Estimated by a model fitted to DFT

Compound & Functional & Remark & Ideal work of separation (W_sep) [J/m^2] \\
\hline
I4/mmm TiGa3(101) on Im-3m W(110) & ML-predicted r2SCAN+rVV10 & - & 4.04 \\
YSe(100)/CuAl2(110) & ML-predicted r2SCAN+rVV10 & - & 1.61 \\
BaAg2(011)/Cu(100) & ML-predicted r2SCAN+rVV10 & - & 1.87 \\
ZrS(001)/NiB(010) & ML-predicted r2SCAN+rVV10 & - & 1.45 \\
TiAl(001)/V3B2(201) & ML-predicted r2SCAN+rVV10 & - & 5.08 \\
Pt2Si(112)/HfB2(0001) & ML-predicted r2SCAN+rVV10 & - & 4.99 \\
Mo(100)/hexagonal MoS2(0001) & ML-predicted r2SCAN+rVV10 & this method failed a lab check: work of separation & 1.89 \\
Rb2SnCl6(111)/CaAgAs(0001) & ML-predicted r2SCAN+rVV10 & - & 0.87 \\